crystal	functional	remark	n-type Schottky barrier [eV]
TaB/Cd2SeTe(001) contact	ML-r2SCAN with HSE06 band edges	this method failed a lab check	0.09
TiAl2/3C-SiC(110) contact	ML-r2SCAN with HSE06 band edges	this method failed a lab check	0.47
Hf3Ge2/GaN(10-10) contact	ML-r2SCAN with HSE06 band edges	this method failed a lab check	0.66
Cr3Ge/InGaP2(110) contact	ML-r2SCAN with HSE06 band edges	this method failed a lab check	0.77
MoIr3/GaAs(110) contact	ML-r2SCAN with HSE06 band edges	this method failed a lab check	0.44
MgIn/GaN(0001) contact	ML-r2SCAN with HSE06 band edges	this method failed a lab check	1.22
RhGa/Si(110) contact	ML-r2SCAN with HSE06 band edges	this method failed a lab check	0.62
CoSn2 on InAlP2(001)	ML-r2SCAN with HSE06 band edges	this method failed a lab check	1.19
LaSn3/O-terminated diamond(111) contact	ML-r2SCAN with HSE06 band edges	this method failed a lab check	4.48
CaSi2/InGaAs2(001) contact	ML-r2SCAN with HSE06 band edges	this method failed a lab check	-0.37
ScRu/ZnO(000-1) contact	ML-r2SCAN with HSE06 band edges	this method failed a lab check	-0.09
Ta5As4/4H-SiC(000-1) contact	ML-r2SCAN with HSE06 band edges	this method failed a lab check	1.38
HfW2/CdZnTe2(001) contact	ML-r2SCAN with HSE06 band edges	this method failed a lab check	0.78
Nb3Sb/AlGaSb2(110) contact	ML-r2SCAN with HSE06 band edges	this method failed a lab check	0.47
Nb3Pt on 4H-SiC(0001)	ML-r2SCAN with HSE06 band edges	this method failed a lab check	0.94
LuB2/Si(111) contact, with interfacial Ti	ML-r2SCAN with HSE06 band edges	this method failed a lab check	0.35